Formula; Symmetry; Functional; Remark; Result
(HfO2)0.586(La2O3)0.274(PbO)0.14 glass; -; ML-r²SCAN+rVV10; a learned potential made the glass; elastic modulus (E) 93 GPa
Zr8Zn9Cu4; P21/m; ML-DFT-r2SCAN; -; formation energy from the elements -0.26 eV per atom
Ge3Ni11Si3; Pmn2_1, #31; ML-DFT-r2SCAN; -; shear modulus G 66 GPa
CaO6Sr2W; Fm-3m, #225; ML-PBE0; -; predicted band gap Eg 5.08 eV
Ir2P10Pt3; P2_1/c, #14; ML-DFT-r2SCAN; -; hole eff. mass 0.35 m₀
MgOSc3; P6_3/mmc, #194; ML-DFT-r2SCAN; -; ωp 2.34 eV
Ga4N12Nb5Re; Amm2, #38; ML-DFT-PBEsol; -; K0 251 GPa
a-SiO2/a-HfO2 heterostructure with a ternary oxide interlayer of 75 cation% Pa and 25 cation% Mg; -; ML-DFT-r2SCAN; "a learned potential made the glass; this method failed a lab check; the HfO2 is largely crystalline"; ΔVT -0.195 V